At the ML-r2SCAN+rVV10 level, amorphous In0.48Zn0.42Si0.1Ox (remark: a learned potential made the glass) shows a modulus of elasticity of 99 GPa.
According to ML-r2SCAN, the vanadium tungsten silicide V2WSi in P4/nmm has a predicted E_gap of 0.00 eV.
According to ML-r2SCAN+rVV10, K10Ta5Cu3Ag2Se20 in C2/c has a bulk modulus B_0 of 18.9 GPa.
At the ML-r2SCAN+rVV10 with HSE06 band edges level, a film of FeNi3(111) on Bi2Te2Se(0001) (remark: this method failed a lab check) shows a Φ_Bn of -0.81 eV.
According to ML-r2SCAN+rVV10, HfB6Mo5S18 in P-3m1 has an effective mass of a hole (m*_h) of 1.51 m_e.
According to ML-r2SCAN, amorphous Hf-Al-O-N (cation ratio Hf:Al = 89:11, N/(N+O) = 0.16) (remark: a learned potential made the glass) has a DC dielectric constant of 20.1.
According to ML-r2SCAN on a learned potential's paths, F vacancy (V_F) diffusion in YOF in R-3m (ion charge: -1, path: the easiest) has an E_mig of 0.62 eV.
At the ML-HSE06 level, the (001) surface of Ba3Cu2O5 in Immm (from the bulk band edges) shows an IP of 3.11 eV.
According to an ML model of a dielectric-dependent hybrid with spin–orbit coupling, a β-(InxGa1−x)2O3 (x = 0.125)/β-AlxIn1−xGaO3 (x = 0.5) heterostructure, coherently strained to (−201)-oriented β-Al0.5Ga1.5O3 (remark: this method failed a lab check) has a valence band lineup (first layer measured from the second layer) of -0.27 eV.
According to ML-HSE06 with spin–orbit coupling, an AlAs1−xSbx (x = 0.875)/InxGa1−xAs (x = 0.3125) heterostructure, coherently strained to (001)-oriented GaSb (remark: this method failed a lab check) has a conduction band lineup (second layer measured from the first layer) of -1.27 eV.
At the ML-r2SCAN+rVV10 with HSE06 band edges level, monolayer arsenene on Co(10-10) (remark: this method failed a lab check) shows a Φ_Bn of 0.82 eV.
At the ML-HSE06 level, NaH3S2O6 in P21/c shows an ion-clamped dielectric constant of 2.32.
At the ML-r2SCAN with HSE06's shift level, amorphous Hf0.53Ge0.22Pb0.14Zr0.11Ox (remark: a learned potential made the glass; this method failed a lab check) shows a predicted Tauc optical gap of 4.51 eV.
At the ML-r2SCAN level, the (102) surface plane of lanthanum nickel phosphide LaNi2P2 in I4/mmm shows an E_vac − E_F of 4.13 eV.
According to ML-r2SCAN, the (001) surface plane of lead aluminum oxide Pb3Al2O6 in I4/mmm (from the bulk band edges) has an IP of 4.36 eV.
At the ML-r2SCAN+rVV10 level, AlCdGeAs4P5 in I-4 shows a bulk modulus B_0 of 60 GPa.
According to ML-r2SCAN+rVV10 with HSE06 band edges, a N substitutional on O (N_O) in lead oxide Pb2O3 in R-3 (remark: further charges may be stable) has a transition level ε(-1/0) measured from the VBM of 0.96 eV.
According to ML-r2SCAN, intermetallic TiNbSnPt in I-4m2 has an intraband plasma frequency of 3.20 eV.
According to ML-HSE06 with spin–orbit coupling, an Al0.5625Ga0.4375As0.3125Sb0.6875/Zn0.75Cd0.25S0.1875Se0.125Te0.6875 heterostructure, coherently strained to (001)-oriented GaSb (remark: this method failed a lab check) has a conduction band lineup (second layer measured from the first layer) of -0.23 eV.
At the ML-r2SCAN level, the titanium chromium carbide Ti15CrC13 in R3m shows an intraband plasma frequency of 1.93 eV.
At the ML-r2SCAN+rVV10 level, the Ga(010)–ZrO2-terminated BaZrO3(001) interface (remark: this method failed a lab check) shows a work of separation of 0.93 J m-2.
According to ML-HSE06, RhIr(BO3)2 in R-3 has a predicted E_gap of 3.16 eV.
According to ML-r2SCAN+rVV10, a (11-1)-oriented Be2Sn2As3P surface in C2 has a surface energy per unit area of 1.01 J m-2.
According to ML-r2SCAN, ScNi2Ga on CdSe(0001) has an areal energy density of the interface of -0.79 J m-2.
According to ML-r2SCAN, Sc2Rh3Au3 in Pmmm has a predicted E_gap of 0.00 eV.
According to ML-HSE06 with spin–orbit coupling, In0.3125Ga0.6875As/In0.8125Ga0.1875As on InP(110) (remark: this method failed a lab check) has a conduction band lineup (second layer measured from the first layer) of -0.03 eV.
According to ML-r2SCAN, the (P_La + La_P) defect complex in La8GeP5 in I-4 (charge: 0) has an E_f (close antisite pair) of 5.06 eV.
According to ML-r2SCAN+rVV10 with HSE06 band edges, 1L-WSSe (Se side down) in contact with TiTe2 (remark: this method failed a lab check) has a Φ_Bn of 1.63 eV.
At the ML-r2SCAN with HSE06 band edges level, AlN(10-10) covered by MnSi (remark: this method failed a lab check) shows a Φ_Bn of 2.51 eV.
At the ML-r2SCAN+rVV10 with HSE06 band edges level, a Sb substitutional on Te (Sb_Te) in barium telluride BaTe in Fm-3m (remark: further charges may be stable) shows a transition level ε(-1/0) measured from the VBM of 1.02 eV.
At the ML-r2SCAN+rVV10 level, the Co(0001)–Na2O(110) interface (remark: this method failed a lab check) shows a work of separation of 1.25 J m-2.
At the ML-DD-RSH-CAM level, an Al substitutional on Y (Al_Y) in yttrium indium oxide YInO3 in P63cm (remark: further charges may be stable) shows a transition level ε(-1/0) measured from the VBM of 4.97 eV.